Approximate values from a learned model for possibly hypothetical materials:

When a nitrogen atom occupying an oxygen lattice site in LuNbO4 (lutetium niobate) [P2/c] (at the defect's most favorable μ limit) is calculated with ML-r2SCAN with HSE06 band edges (remark: further charges may be stable), the defect formation energy at the valence band maximum (q = 0) is 2.6 eV.